Rough figures, taken from calculations and perturbed at random.

We report the approximate r2SCAN migration barrier (in all three dimensions) for Ni-vacancy-assisted migration of Ni-site Ga in NiSi2 (nickel disilicide) (Fm-3m, fluorite-type) (remark: In r2SCAN the search met a form with two or more host atoms on other elements' sites, 3.3 eV under the path's top; The r2SCAN search in 96 sites also met a path whose top is at only about 3.0 eV) as 3.91 eV.
The short answer is that the approximate r²SCAN+rVV10 with HSE06 band edges hole barrier from the lower sheet into the upper for the MoSe2/GeBi2Te4 vdW heterojunction (remark: this method failed a lab check: barrier for holes) is 0.15 eV.
Going by approximate HSE06, the binding energy (positive if they attract) (between neutral defects) for Ga on In's site next to Ge on In's site in bixbyite In2O3 (Ia-3) should be 0.2 eV.
Estimated migration barrier (within the (0 1 -1) plane) for Zr-vacancy-assisted migration of Zr-site Si in ZrO2 (zirconia) (P21/c, monoclinic, q = -4) (approximate HSE06): about 4.7 eV.
Density functional theory with approximate HSE06 puts the transition level above valence band (+2/+1) for the N–N complex (N_C–N_i) in 4H-silicon carbide at about 0.79 eV.
The approximate r²SCAN+rVV10 with HSE06 band edges value of the electron barrier from the lower sheet into the upper for the ZrNI/In2Se3-oct vdW heterojunction (remark: unreliable, as it has next to no gap) is about 0.65 eV.
The predicted electron barrier from the lower sheet into the upper for the GeBi2Te4/WSe2 vdW heterojunction, using approximate r²SCAN+rVV10 with HSE06 band edges, is -0.65 eV.
The table lists the approximate r²SCAN (VASP, unrelaxed) shift of the electron barrier for the Ga-for-Si substitution in layer 1 of a-Ti0.50Si0.50/Si interface sample 14 (site 3, NN: 4 Ti + 2 Si) as 0.0 eV.
The approximate HSE06 + spin-orbit coupling shift of the electron barrier for sample 3 of the Ga-doped a-Pt0.50Si0.50/Si contact (dopant on Si site 10 of the film, coordination shell of 5 Pt) is about -0.1 eV.
Approximate r²SCAN with HSE06 band edges puts the hole barrier for PdCoO2 on 6H-SiC(0001) (remark: this method failed its lab check) at about 1.11 eV.
As for a Σ5(210) grain boundary in Cu (structure 2) with S at interstitial site 2, the segregation energy per defect with approximate r2SCAN comes out at -0.79 eV.
The segregation energy (from the interior of Si) obtained with approximate r2SCAN for boron substituted for germanium or silicon at the interface of Si0.5Ge0.5 grown on Si(001) (1.69×10¹⁴ per cm²) (remark: the alloy is an ordered stand-in) is -0.16 eV.
Approximate r2SCAN top of the highest hop in which the guest moves for In-vacancy-assisted migration of In-site Y in In2O3 (indium oxide) (Ia-3, bixbyite, q = -3): 2.01 eV.
Turning to W migration by the interstitial mechanism in YOF (R-3m, rhombohedral, charge +2) (remark: In r2SCAN the search met a form with two or more host atoms on other elements' sites, 3.1 eV under the path's top), the approximate r2SCAN migration barrier (within the (0 0 1) plane) amounts to about 4.45 eV.
Note that the approximate r²SCAN+rVV10 with HSE06 band edges conduction offset (film less substrate) for Ta2O5(110)/MgGeAs2(101) is -0.2 eV.
For a system consisting of the C–Ca complex (C_O–Ca_Zr) in monoclinic zirconia (P21/c), the approximate r2SCAN lowest energy found relative to the nearest pair (charge -4, 4.94 Å apart) is about -0.96 eV.
Approximate HSE06 | a vacancy of C next to a vacancy of Si in 4H-SiC (P63mc) | transition level above valence band (-1/-2) | 2.64 eV
The approximate HSE06 functional places the segregation energy (from the interior of Si) for O as an interstitial at the interface of Si0.75Ge0.25 on Si(110) (1.19×10¹⁴ per cm²) (remark: the alloy is an ordered stand-in) at about -0.15 eV.
